# Predictions of a model fitted to DFT for materials that may not exist

Formula & Space group & System & Method & Remark & Result \\
\hline
BaN3 & C2/m & (201) surface & ML-r2SCAN & - & electron work function 2.15 eV \\
Y6Sc7GaCu8Ag & C2/m & (11-1) facet & ML-r2SCAN & - & electron work function 3.10 eV \\
Cs6Na3InBi2Sb6 & P2_12_12_1 & - & ML-r2SCAN+rVV10, quasi-harmonic to first order & - & r2SCAN-calculated average linear thermal expansivity at T = 300 K 27.1 ×10⁻⁶ K⁻¹ \\
Eu3Ag3In8 & Immm & (001) surface & ML-RPBE & - & energy of hydrogen adsorption with the revised Perdew–Burke–Ernzerhof (RPBE) functional -0.04 eV \\
junction between β-Al0.25In0.25Ga1.5O3 and β-Ga1.5Al0.5O3 (substrate: β-Al1.5In0.5O3(010)) & - & - & an ML model of a dielectric-dependent hybrid + SOC & this method failed a lab check & valence-band offset (first layer minus the second layer) -0.06 eV \\
Sr3TaO6 & C2/m & - & ML-r2SCAN & - & formation energy -2.98 eV atom⁻¹ \\
BaCuGa & P63/mmc & (10-12) surface & ML-r2SCAN & - & electron work function 2.68 eV \\
ordered Mg2.5Cd0.5CoS4 & Aem2 & - & ML-r2SCAN+rVV10 & - & compression modulus 62 GPa \\
crystalline WN on amorphous SiO2 & - & - & ML-r2SCAN & a learned potential made the glass & unrelaxed interfacial separation energy per unit area 1.08 J/m^2 \\
YMg8FeAg2Sn2 & P4/mmm & - & ML-r2SCAN & - & Drude plasma frequency 3.37 eV \\
PbHf2O5 & P6_3/mcm & - & ML-r2SCAN+U & - & predicted band gap 3.00 eV \\
Sn(100) on HfSiO4(101) (zircon structure) & - & - & ML-r2SCAN+rVV10 with HSE06 band edges & - & n-SBH 3.53 eV \\